weberite-type Nd3NbO7 (Cmcm), (101)-oriented surface; ML-r2SCAN+rVV10 (remark: 4f levels left out); ionization potential: 6.11 eV
Ca6Au2In (Immm), (101) surface; ML-r2SCAN meta-GGA; vacuum work function: 3.08 eV
amorphous Ge–Si–Se–S (25 at.% Ge, 21 at.% Si, 42 at.% Se and 12 at.% S); ML-r2SCAN+rVV10 (remark: a learned potential made the glass); dens.: 3.68 g/cm3
hexagonal Hf2Ni3Pd3 (P-6m2), (11-28)-oriented surface; ML-r2SCAN meta-GGA; specific surface energy: 2.17 J m⁻²
amorphous Ga–Ge–Si–S (10 at.% Ga, 24 at.% Ge, 16 at.% Si and 50 at.% S); ML-HSE06 hybrid DFT (remark: a learned potential made the glass); estimated bandgap without tail states: 2.27 eV
cubic Mg3SnO (Pm-3m); ML-HSE06 hybrid DFT; high-frequency dielectric constant: 14.4
rhombohedral Cd2Pt3O8 (R-3m); ML-r2SCAN meta-GGA; hole effective mass: 2.57 mₑ
amorphous In79W11Ga10 oxide; ML-r2SCAN+rVV10 (remark: a learned potential made the glass); modulus of elasticity in tension: 100 GPa
AcNiB3O7 (Cmme); ML-r2SCAN+U and HSE06; high-frequency dielectric constant: 3.46
Sb(0001) on Ta2O5(110) (B-type pentoxide structure); ML-r2SCAN+rVV10 (remark: this method failed a lab check); ideal work of separation: 0.41 J m⁻²
tetragonal Sb (elemental antimony) (I41/amd), isolated Au solute atom; ML-r2SCAN meta-GGA; enthalpy of dissolution of the solute from its elemental form: 0.21 eV
triclinic Li2Zn4Si4O13 (P-1), (001)-oriented surface; ML-r2SCAN+U; ionization potential: 7.19 eV
tetragonal CsLiZnGeP4 (I-4), T = 300 K; ML-r2SCAN+rVV10; lattice thermal conductivity κ_pure of isotopically pure material: 2.70 W m-1 K-1
triclinic Ca2Mg3Ge5Te15 (P1), (01-1)-oriented surface, from the bulk band edges; ML-HSE06 hybrid DFT; ionization potential: 5.68 eV
HfO2 with a crystalline Ru3Ni metal gate; ML-r2SCAN meta-GGA (remark: a learned potential made the glass); unrelaxed W_sep: 1.54 J m⁻²
amorphous hafnium silicon aluminum zirconium oxynitride (Hf0.45Si0.23Al0.22Zr0.1O1.698N0.128); ML-r2SCAN+rVV10 (remark: a learned potential made the glass); modulus of elasticity in tension: 131 GPa